# ML estimates for possibly hypothetical materials (not simulated directly)

Calculations on interstitial N in In4AsP3 (P-43m) with an ML model of the study of a defect (r2SCAN+rVV10, against HSE06's band edges) (remark: further charges may be stable) yield a defect formation energy (DFE) with EF at the center of the band gap, under defect-favoring growth conditions of 3.49 eV.
Calculations on Be on B's site in MgB7 (Imma) with an ML model of the study of a defect (r2SCAN, against HSE06's band edges) (remark: further charges may be stable) yield a defect formation energy (DFE) with EF at the center of the band gap, under defect-favoring growth conditions of 1.47 eV.
With ML-r2SCAN with HSE06 band edges, we obtain for V_Ca in SrCa(SO4)2 (Amm2, orthorhombic) (growth conditions giving the lowest defect formation energy) (remark: further charges may be stable) a formation energy for EF in the middle of the band gap of -1.10 eV.
Calculations on Au on Bi's site in Ca4Bi2O (I4/mmm) (in the growth that favours it most) with ML-r2SCAN+rVV10 with HSE06 band edges (remark: further charges may be stable) yield a formation energy for EF in the middle of the band gap of 1.00 eV.
Calculations on F on Se's site in SnSe2 (P-3m1) (in the growth that favours it most) with ML-r2SCAN+rVV10 with HSE06 band edges (remark: further charges may be stable) yield a formation energy for EF in the middle of the band gap of 0.25 eV.
Calculations on Sc on Si's site in MnAlSi (I4mm) (in the growth that favours it most) with ML-r2SCAN with HSE06 band edges (remark: further charges may be stable) yield a formation energy for EF in the middle of the band gap of 2.46 eV.
With ML-r2SCAN+rVV10 with HSE06 band edges, we obtain for As_S in InSn3GeBi3S10 (C2/m, monoclinic) (growth conditions giving the lowest defect formation energy) (remark: further charges may be stable) a formation energy for EF in the middle of the band gap of 0.53 eV.
Calculations on F vacancy in MgZn3F8 (Cm) (in the growth that favours it most) with ML-r2SCAN with HSE06 band edges (remark: further charges may be stable) yield a formation energy for EF in the middle of the band gap of -0.18 eV.